NiRhTa6 in Pm-3; ML-r2SCAN meta-GGA; ħω_p: 3.3 eV